{"formula": "Zr7Mo2O8", "sg": "P31m", "case": "Mo–Zr antisite pair, charge: 0", "xc": "ML-r2SCAN", "energy to exchange two nearby atoms [eV]": 1.70}
{"formula": "amorphous CoPbB (atomic ratio Co:Pb:B = 64:9:27)", "xc": "ML-r2SCAN", "remark": "a learned potential made the glass; the modulus is about 15% above a fully relaxed glass's", "Young's modulus [GPa]": 138}
{"formula": "Cu2CdSnTe4 (101) on top of SnO (001)", "xc": "ML-r2SCAN+rVV10 with HSE06 band edges", "valence offset (film less substrate) [eV]": -0.15}
{"formula": "IrAu2Mn8", "sg": "Immm", "xc": "ML-r2SCAN", "estimated band gap [eV]": 0.00}
{"formula": "Cs2AgVTe4", "sg": "Fddd", "xc": "ML-r2SCAN", "estimated band gap [eV]": 0.86}
{"formula": "AgGa3As2Se2", "sg": "P-4m2", "case": "substitutional Ni impurity at the Ga site (Ni_Ga), in the growth limit that most favours this defect", "xc": "ML-r2SCAN with HSE06 band edges", "remark": "further charges may be stable", "formation energy with Fermi level in mid gap [eV]": 1.23}
{"formula": "Rb3NaNbVO7", "sg": "C2/m", "xc": "ML-r2SCANh", "remark": "without LO-TO splitting", "highest zone-center phonon [cm⁻¹]": 907}
{"formula": "Rh(111) on ZrSi2(001) (C49 structure)", "xc": "ML-r2SCAN+rVV10", "remark": "this method failed a lab check", "work of separation [J/m²]": 4.81}
{"formula": "amorphous Sn18.5Zn10.8Ga9.2O61.5", "xc": "ML-r2SCAN+rVV10", "remark": "a learned potential made the glass", "density [g/cm³]": 6.13}
{"formula": "amorphous Si24.7Al12.4Y2.8O36.1N24.1", "xc": "ML-r2SCAN", "remark": "a learned potential made the glass", "estimated gap with tail states [eV]": 3.47}
{"formula": "AlInP2 (100) [zincblende (110)] with an YGa2 (10-11) overlayer", "xc": "ML-r2SCAN+rVV10", "remark": "this method failed a lab check", "work of separation [J/m²]": 1.52}
{"formula": "In4SnS4", "sg": "P-1", "case": "at a temperature of 300 K", "xc": "ML-r2SCAN", "isotopically pure lattice thermal conductivity [W/(m K)]": 1.53}